- BaNiPtGe2 in I-4m2: ML-r²SCAN plasmonic quality factor −ε_1/ε_2 at 633 nm 0.2
- W20AlB14 in Fm-3m: ML-r²SCAN plasmonic quality factor −ε_1/ε_2 at 633 nm 0.3
- LaPd2Zn4 in P42/mnm: ML-r²SCAN plasmonic quality factor −ε_1/ε_2 at 633 nm 0.3
- SrInCuGe2 in I-4m2: ML-r²SCAN plasmonic quality factor −ε_1/ε_2 at 633 nm 0.0